# Neural-network predictions

| Crystal | Theory | Mass per unit volume [g/cm^3] |
|---|---|---|
| a-GaTeS (atomic ratio Ga:Te:S = 26:11:63) | an ML model of a learned potential | 3.33 |
| a-Si–Ta–La–O (15 at.% Si, 10.8 at.% Ta, 6.9 at.% La and 67.3 at.% O) | an ML model of a learned potential | 4.92 |
| a-AsTe (atomic ratio As:Te = 37:63) | an ML model of a learned potential | 5.49 |
| a-Si–Mg–Al–O (18.4 at.% Si, 18.4 at.% Mg, 3.2 at.% Al and 60 at.% O) | an ML model of a learned potential | 2.62 |